Estimates for ideal, clean interfaces

formula	method	remark	W_sep [J m-2]
Pt2Si3(0001) grown on Ba3Nb2O8(0001)	ML-predicted r2SCAN+rVV10	this method failed a lab check: work of separation	0.47
PrCd(100) grown on Hf(0001)	ML-predicted r2SCAN+rVV10	-	2.51